Surrogate-model predictions

4H-SiC, B-on-C substitution with N occupying one Si site as its nearest neighbour / ML-estimated HSE06 (remark: shallow levels aren't counted) / E(0/-1) − E_VBM: 2.71 eV
monoclinic HfO2, Sc_Hf-N_i complex / surrogate HSE06 / energy gain upon Sc_Hf(-1) + N_i(+3) → Sc_Hf–N_i(+2): 1.4 eV
wurtzite AlN, Si on Al's site next to Sn on Al's site / ML-predicted HSE06 / binding energy for all-neutral constituents: 2.07 eV
monoclinic ZrO2 [P21/c], As on Zr's site next to a vacancy of O / ML-predicted HSE06 / defect-pair binding energy for As_Zr(-1) + v_O(+2) → As_Zr–v_O(+1): 1.5 eV
α-Al2O3 [R-3c], C on O's site next to a vacancy of Al / ML-predicted HSE06 (remark: shallow levels aren't counted) / (-1/-3) level measured from the valence band maximum: 4.65 eV
low quartz (SiO2), N on O's site next to a vacancy of Si / estimated HSE06 / association energy for N_O(-1) + v_Si(-4) → N_O–v_Si(-5): -2.43 eV
bixbyite In2O3, nearest-neighbor pair of a Cr_i interstitial and interstitial Cr / ML-estimated HSE06 (remark: shallow levels aren't counted) / ε(+2/+1) referenced to the valence band edge: 2.26 eV
diamond cubic Si [Fd-3m], complex of silver in place of one silicon atom and boron at a silicon site / ML-estimated HSE06 / complex binding energy, Ag_Si(0) + B_Si(-1) → Ag_Si–B_Si(-1): 0.27 eV
zinc-blende GaAs, nearest-neighbor pair of nitrogen substituting for arsenic and a F_As substitution / ML-predicted HSE06 / E_B (neutral): 0.5 eV